{"compound": "Ba₃CoNb₂O₉", "space_group": "P-3m1, No. 164", "method": "ML-HSE06", "predicted minimum vertical gap between the valence and conduction bands [eV]": 3.41}
{"compound": "Pd₂Ni₃Al", "space_group": "P6₃/mmc, No. 194", "method": "ML-r²SCAN", "width of the photon-energy range with hyperbolic dispersion [eV]": 0.000}